Machine-learning estimates, not calculations

Compound	Functional	Remark	Result
film of cubic TiN (100) on wurtz-stannite Cu2MgSiS4 (010)	ML-r2SCAN+rVV10	this method failed a lab check: work of separation	work of separation (WoS) 0.66 J m⁻²
film of cubic KCl (110) on perovskite YCrO3 (001)	ML-r2SCAN+rVV10	-	work of separation (WoS) 0.65 J m⁻²
film of cubic MgPd (110) on tetragonal TiAl (101)	ML-r2SCAN+rVV10	-	work of separation (WoS) 2.79 J m⁻²
film of rock-salt LaBi (100) on aragonite-type LaBO3 (101)	ML-r2SCAN+rVV10	this method failed a lab check: work of separation	work of separation (WoS) 0.66 J m⁻²
I4/mmm WSi2(110) on Pm-3m PaIr3(111)	ML-r2SCAN+rVV10	-	work of separation (WoS) 4.1 J m⁻²
film of orthorhombic PdGe (111) on bcc Li (100)	ML-r2SCAN+rVV10	-	work of separation (WoS) 2.2 J m⁻²
Ti (0001) deposited on cubic perovskite-type SrVO3 (110)	ML-r2SCAN+rVV10	this method has passed no lab check, and failed one on pairs that react	interfacial cleavage energy 3.45 J m⁻²
film of tetragonal BaSrTi2O6 (100) [perovskite (110)] on cubic RbCaF3 (110)	ML-r2SCAN+rVV10	-	work of separation (WoS) 1.23 J m⁻²